ML-r²SCAN+rVV10 shifted to the HSE06 gap predicts that orthorhombic Tb2O2(TeO3) [Aem2, #39] has a birefringence at 589 nm of 0.08. ML-r²SCAN+U shifted to the HSE06 gap gives triclinic RbFeHBAs2O9 [P-1, #2] a birefringence at 589 nm of 0.04. ML-r²SCAN+rVV10 shifted to the HSE06 gap predicts that triclinic C9H14F4 [P-1, #2] has a birefringence at 589 nm of 0.03. ML-r²SCAN+rVV10 shifted to the HSE06 gap predicts that monoclinic CsRbHgCl4 [P2_1/m, #11] has a birefringence at 589 nm of 0.04. ML-r²SCAN+rVV10 shifted to the HSE06 gap gives trigonal Bi2GeBr2 [P-3m1, #164] a birefringence at 589 nm of 0.8. ML-r²SCAN+rVV10 shifted to the HSE06 gap predicts that monoclinic SrCa5Te6 [C2/m, #12] has a birefringence at 589 nm of 0.0018. ML-r²SCAN+rVV10 shifted to the HSE06 gap predicts that orthorhombic Cs3Bi2ScS6 [I2_12_12_1, #24] has a birefringence at 589 nm of 0.3. ML-r²SCAN+rVV10 shifted to the HSE06 gap predicts that triclinic C22H30CuAs4O14S2 [P-1, #2] has a birefringence at 589 nm of 0.21. ML-r²SCAN+rVV10 shifted to the HSE06 gap predicts that triclinic La2Sc3S5Cl5 [P-1, #2] has a birefringence at 589 nm of 0.17. ML-r²SCAN shifted to the HSE06 gap gives rhombohedral Sn2(SO4)3 [R-3, #148] a birefringence at 589 nm of 0.009. ML-r²SCAN shifted to the HSE06 gap gives orthorhombic CsSr2F5 [Immm, #71] a birefringence at 589 nm of 0.008. ML-r²SCAN+rVV10 shifted to the HSE06 gap predicts that SrH3PoBr3 [Cm] has a birefringence at 589 nm of 0.18.